Estimates from a network trained on simulations for materials that may not exist (not calculations)

ML-RPBE predicts that the hexagonal CrSi6Ti2(30-31) surface in P6_222 has an adsorption energy of N by RPBE of -1.05 eV.
ML-r²SCAN gives the rhombohedral Ag3MgSn(0001) surface in R-3m an adsorption energy of H by r2SCAN of 0.25 eV.
ML-r²SCAN gives the (10-10) surface of Zr5CSb3 in P63/mcm an adsorption energy of H by r2SCAN of -0.97 eV.
an ML model of the study of adsorption in HSE06 (starting from r2SCAN's structures) predicts that the monoclinic Ba2Ir3S8(1 1 -1) surface in C2/m has an adsorption energy of CO by HSE06 of -1.71 eV.
ML-BEEF-vdW, on RPBE's structures gives the (103) surface of Sc6TiIn5 in P41212 an adsorption energy of OOH by BEEF-vdW of 1.28 eV.
ML-RPBE gives the cubic BeSe(1 1 0) surface in F-43m an adsorption energy of N by RPBE of 1.89 eV.
an ML model of the study of adsorption in HSE06+D4 (starting from r2SCAN's structures) predicts that the (001) surface of PuY6Cu6 in Immm has an adsorption energy of CO by HSE06+D4 of -2.85 eV.
ML-RPBE gives the orthorhombic NPd3(1 1 0) surface in Cmcm an adsorption energy of N by RPBE of 0.91 eV.
ML-RPBE predicts that the tetragonal In3KZr4(1 1 1) surface in P-4m2 has an adsorption energy of H by RPBE of -0.88 eV.
ML-RPBE predicts that the (210) surface of HfNbSi in Pnma has an adsorption energy of S by RPBE of -2.80 eV.
ML-RPBE predicts that the monoclinic BaLaPd2(1 0 0) surface in P2_1/m has an adsorption energy of H by RPBE of -0.39 eV.
ML-RPBE gives the tetragonal Co2SnZn(1 1 0) surface in P4/mmm an adsorption energy of O by RPBE of 0.19 eV.